Machine-learning estimates for real and hypothetical materials (not calculations).

## VFeSi2O6 in Cmc2_1, #36
ML-HSE results
predicted band-gap energy: 2.94 eV

## Zr7Ta2C11(102) surface in P4/mmm, #123
ML-r2SCAN+rVV10 results
vacuum work function: 3.64 eV

## amorphous Si88B12 oxynitride with 40% N
ML-r2SCAN with HSE06's shift results
remark: a learned potential made the glass; this method failed a lab check
predicted Tauc gap: 5.25 eV

## ZrMo7(321) surface in Im-3m, #229
ML-r²SCAN results
γ_surf: 3.03 J/m2

## Mg15HgCd8Te8Se16(13-1) surface in P1, #1
ML-r²SCAN results
γ_surf: 0.39 J/m2

## BeZn3Al4Sb4Te4 in R3m, #160, neutral V_Te center, Te-rich growth conditions
ML-r2SCAN+rVV10 results
defect formation energy: 3.68 eV

## Ba2NiF6 in I4/mmm, #139
ML-r2SCAN+U results
E_form: -3.58 eV atom⁻¹

## CaCd4Ge3 in P4/mmm, (110) surface
ML-r²SCAN results
vacuum work function: 3.95 eV